Estimates, from a fitted model

# ML-estimated bandgap [eV]; ML-estimated volume per atom [Å³ per atom]; ML-estimated isotropic shear modulus [GPa]; ML-estimated highest zone-center phonon frequency [cm⁻¹]
O2H8TeCl6 | 3.78 16.17 5.4 2460
HgTeBr0.97Tl0.03 | 1.95 32.3 9.3 214
Na0.8Fe1.56Co0.04Se2 | 0.71 21.7 12.9 298
Ba0.94Ge0.06Se | 3.01 35.0 22.2 147
NaTlSe2 | 1.52 26.2 12.6 212
GaZnGeTe4 | 1.05 30.3 17.4 243
Zn5Tb2Se2S6 | 2.43 21.6 30.4 352
tetragonal LiTe4Cd2Ga (space group I-42m, No. 121) | 1.83 31.3 14.0 305
AsHfN3 | 2.58 12.19 85 925
Ge0.9Sn0.1Sb6Te10 | 0.35 31.4 18.3 168
LiAlI3.8Cl0.2O12 | 4.45 14.29 20.6 918
Ni(NCO)2 | 3.43 11.90 27.0 2447
Cs2.82K0.18Sb2Cl9 | 2.95 33.2 7.4 310
Fe2BeS4 | 0.67 17.21 29.0 528
orthorhombic MoNa2Se4 (space group Pnma, No. 62) | 1.64 27.2 7.5 348
MoFe2SeO7 | 2.27 13.22 27.9 960
Eu0.3Pb0.7LiPSe4 | 1.77 25.7 12.6 478
SmKSiSe4 | 2.60 28.3 13.7 413
Sr0.25Ca2.75Co2O6 | 1.48 11.87 57 638
rhombohedral RhNdCa3O6 (space group R-3c, No. 167) | 2.47 13.13 66 621
Sr3P1.8N0.2O8 | 6.30 13.57 42.4 1236
HZnN | 3.06 11.40 31.1 2537
Cs2AgBiBr5.85I0.15 | 2.16 36.4 8.8 178
VSeS | 0.48 18.61 23.0 403